Surrogate-model predictions

According to surrogate HSE06, substitutional In on the Zr sublattice next to Te substituting for O in monoclinic ZrO2 has a fixed-charge binding energy (q = -1) of 0.64 eV.
At the surrogate HSE06 level, As at a site normally held by O with the La-on-Ga substitution as its nearest neighbour in beta-Ga2O3 shows a fixed-charge binding energy (q = +5) of 0.52 eV.
At the surrogate HSE06 level, P in place of one Ga atom beside substitutional Ga on the N sublattice in hexagonal GaN shows a binding energy (positive if they attract) (Ga_N(+1) + P_Ga(+2) → Ga_N–P_Ga(+3)) of 0.16 eV.
According to ML-HSE06, the P_Si-H_i pair in diamond cubic Si has a binding energy of the neutral pair of 1.45 eV.
At the estimated HSE06 level, a complex of one Be atom in place of a host Ga atom and Co at an interstitial site at nearest-neighbour separation in ZB GaAs shows a binding energy with the Fermi level at the valence band's top of 0.48 eV.
At the ML-estimated HSE06 level, the Hf_i defect and O at an interstitial site side by side in polar orthorhombic HfO2 shows a binding energy of the neutral pair of 5.86 eV.
At the ML-HSE06 level, a V_C vacancy beside Sb at a C site in 3C-SiC shows an energy lowering upon pairing, Sb_C(+1) + v_C(0) → Sb_C–v_C(+1) of 1.87 eV.
According to ML-predicted HSE06, an extra O atom between lattice sites adjacent to Mn substituting for Mo in bulk 2H-MoS2 has a binding energy associated with Mn_Mo(-1) + O_i(0) → Mn_Mo–O_i(-1) of 0.15 eV.
At the surrogate HSE06 level, a nearest-neighbor pair of an extra, interstitial manganese atom and carbon on the zinc site in zincite (ZnO) shows a defect-pair binding energy for C_Zn(+2) + Mn_i(+1) → C_Zn–Mn_i(+3) of 0.69 eV.
At the surrogate HSE06 level, a pair made of vanadium in an interstitial position and a Ge-site vacancy in zinc blende Si0.5Ge0.5 (an ordered alloy) shows a complex binding energy (positive if bound) for (V_Ge-vanadium_i)′ formed from V_Ge′′ + vanadium_i^{•} of 3.07 eV.
At the ML-predicted HSE06 level, Mn on Al's site next to a vacancy of N in wurtzite AlN in P63mc shows a stabilization energy of the pair in Mn_Al(+1) + v_N(+2) → Mn_Al–v_N(+3) of 0.35 eV.
According to estimated HSE06, a vacancy of O next to interstitial N in Hf0.5Zr0.5O2 in hafnia's polar orthorhombic form, with Hf and Zr in alternate (001) planes has a neutral complex dissociation energy of 2.95 eV.
At the ML-estimated HSE06 level, the C_Si-C_Si pair in β-Si3N4 shows a charge-neutral pair binding energy of 0.48 eV.
According to ML-predicted HSE06, a nearest-neighbor pair of a Cu_i interstitial and S in place of one O atom in bixbyite In2O3 has a binding energy (positive if they attract) (S_O(+4) + Cu_i(+2) → S_O–Cu_i(+6)) of -2.22 eV.
At the surrogate HSE06 level, a nearest-neighbor pair of Sc substituting for W and a Sb_W substitution in 2H-WS2 in P63/mmc shows a binding energy of the neutral pair of -0.1 eV.
At the ML-estimated HSE06 level, the nearest-neighbour configuration of substitutional S on the O site and Sn occupying one Ge site in quartz-type GeO2 shows a stabilization energy of the pair in S_O(+2) + Sn_Ge(+1) → S_O–Sn_Ge(+3) of 0.81 eV.
According to ML-HSE06, interstitial C next to a Na atom at an interstitial site in cubic BAs has a E_B (neutral) of 0.64 eV.
According to ML-estimated HSE06, a K atom at an interstitial site beside substitutional In on the Ge sublattice in germanium has an equilibrium binding energy at the valence band's top of 0.43 eV.
At the ML-estimated HSE06 level, the Na_Al-Nb_Al pair in θ-Al2O3 shows a neutral-state association energy of 7.03 eV.
At the ML-predicted HSE06 level, the Ag_Zn-Ga_Zn complex in zinc-blende ZnS shows a binding energy (positive if they attract) (Fermi level at mid-gap) of 0.52 eV.
At the ML-HSE06 level, substitutional O on the N site in the first coordination shell of the W-on-B substitution in bulk hexagonal BN shows a binding energy of the complex formed via O_N(+1) + W_B(0) → O_N–W_B(+1) of 1.4 eV.
At the surrogate HSE06 level, the La_Sc-Ta_Sc pair in bixbyite Sc2O3 shows a defect-pair binding energy for La_Sc(0) + Ta_Sc(+2) → La_Sc–Ta_Sc(+2) of 0.16 eV.
At the estimated HSE06 level, the first-neighbour pair formed by the O vacancy and Cd at a site normally held by Si in α-quartz SiO2 in P3221 shows a binding energy (positive if they attract) (between neutral defects) of 5.87 eV.
At the ML-predicted HSE06 level, Li on W's site next to P on Se's site in 2H-WSe2 shows a binding energy for Li_W(-2) + P_Se(-1) → Li_W–P_Se(-3) of -0.52 eV.